Learned estimates of DFT results for materials that may not exist (not first-principles results):

Task: estimate the ML-r²SCAN+rVV10 result for monoclinic Ga2O3 (100) covered by trigonal Pr2O3 (0001) (remark: this method failed a lab check).
Answer: work per unit area to separate the interface into two free surfaces 1.1 J/m²

Q: What does ML-r²SCAN+rVV10 give for CsKLaAg2Cl7 (Cmcm)?
A: The estimated bandgap energy is 3.1 eV.

Q: What does ML-r2SCAN give for ScPd5C2 (Pbam)?
A: The unscreened plasma frequency is 3.0 eV.

Q: What does ML-r²SCAN+rVV10 give for Re (0001)/CaWO4 (112) (scheelite structure) (remark: this method failed a lab check)?
A: The reversible work per unit area to separate the interface into two free surfaces is 1.0 J/m².

Task: estimate the ML-r²SCAN+rVV10 result for monolayer SnS2 on Sb(0001).
Answer: unrelaxed work of separation W_sep 0.3 J/m²

Q: What does ML-r2SCAN give for LaGaSi (Ima2)?
A: The unscreened plasma frequency is 2.2 eV.

Task: estimate the ML-r²SCAN, quasi-harmonic to first order result for dibarium silicate (Pnma).
Answer: mean linear thermal expansion coefficient at 300 K from r2SCAN 15 ×10⁻⁶ K⁻¹

Q: What does ML-HSE06+D3 give for Cs2Ag2ZnBi2 (C2/m)?
A: The estimated bandgap energy is 1.6 eV.

Task: estimate the ML-r²SCAN+rVV10 result for a neutral Mo vacancy defect in molybdenum sulfoselenide (P-6m2) (Mo-rich).
Answer: formation energy 6.2 eV

Q: What does ML-r2SCAN give for Y5InRu10Rh2W2 (P2/m)?
A: The unscreened plasma frequency is 3.3 eV.

Task: estimate the ML-r²SCAN+rVV10 with HSE06 band edges result for the hexagonal Co (0001)/zircon-type HfSiO4 (101) interface, coincidence cell 3 (remark: this method failed a lab check).
Answer: Schottky barrier Φn 3.8 eV

Q: What does ML-r²SCAN+rVV10 give for PdU2S4 (Fdd2)?
A: The effective mass of electrons is 5 m0.

Task: estimate the ML-r²SCAN+rVV10 result for the (211) surface of AgBTe2 (I-42d).
Answer: valence band maximum below the vacuum level 5.1 eV

Q: What does ML-r²SCAN with HSE06 band edges give for an Ag interstitial in AgIn(SO4)2 (R-3) (remark: further charges may be stable)?
A: The ε(+1/0) − Ev is 4.0 eV.

Task: estimate the ML-HSE06 with spin–orbit coupling result for the interface of Si1−xGex (x = 0.96875) with Si1−xSnx (x = 0.125) grown on Ge(001) (remark: this method failed a lab check).
Answer: band offset VBM(first layer) − VBM(second layer) 0.4 eV

Task: estimate the ML-r²SCAN+U+rVV10 result for Sc3Al8AgBr24F8 (C2/m).
Answer: effective mass of electrons 23 m0